Neural-network predictions for known or invented materials

compound & symmetry & system & theory & remark & result \\
\hline
LiScSiO4 & I-4 & - & ML-DFT-HSE06 & - & predicted VBM–CBM gap 6.72 eV \\
interface of CaZr0.75Sn0.25O3 with BaSnO3 grown on NdScO3(001) & - & - & an ML model of a dielectric-dependent hybrid+SOC & this method failed a lab check & barrier height for electrons going from CaZr0.75Sn0.25O3 to BaSnO3 -3.01 eV \\
Nd2YBO6 & C2/c & - & ML-DFT-HSE06 & - & optical permittivity ε_opt 3.76 \\
CaHf0.25Ti0.75O3/SrZrO3 on Ba0.5Sr0.5HfO3(001) & - & - & an ML model of a dielectric-dependent hybrid+SOC & this method failed a lab check & barrier height for electrons going from CaHf0.25Ti0.75O3 to SrZrO3 1.63 eV \\
interface of KTaO3 with K0.5Na0.5Ta0.75Nb0.25O3 grown on KNbO3(001) & - & - & an ML model of a dielectric-dependent hybrid+SOC & this method failed a lab check & barrier height for holes going from KTaO3 to K0.5Na0.5Ta0.75Nb0.25O3 -0.09 eV \\
LaScO3 & No. 15 & (110) facet, from the bulk band edges & ML-DFT-HSE06 & - & valence band maximum below the vacuum level 5.84 eV \\
BaCa3FeF11 & P-1 & - & ML-DFT-r2SCAN & - & heat of formation -3.78 eV per atom \\
SrV4Bi6PbS20O & No. 2 & - & ML-DFT-r2SCAN & - & effective mass (holes) 2.92 m0 \\
Sr2CrSbO6 & No. 14 & - & ML-DFT-HSE06 & - & optical permittivity ε_opt 4.11 \\
AlNi7Br7F10 & No. 7 & - & ML-DFT-r2SCAN & - & total (electronic + ionic) dielectric constant 6.6 \\
P3O6F3 & No. 217 & - & ML-r²SCAN+rVV10 & - & heat of formation -2.41 eV per atom \\
La8Zn7AlC8 & No. 10 & - & ML-DFT-r2SCAN & - & predicted VBM–CBM gap 0.00 eV \\
Ca7Cu7Ag15Pt8 & No. 44 & (103) facet & ML-DFT-r2SCAN & - & specific surface energy 1.12 J m-2 \\
BaHf2Ga2CoN & No. 164 & - & ML-r²SCAN+rVV10 & - & bulk elastic modulus 91 GPa \\
V2NiPd8 & C2/m & - & ML-DFT-r2SCAN & - & heat of formation -0.17 eV per atom \\
amorphous Si63Sr32La5 oxide & - & - & ML-DFT-r2SCAN & a learned potential made the glass & formation energy per atom -3.12 eV per atom \\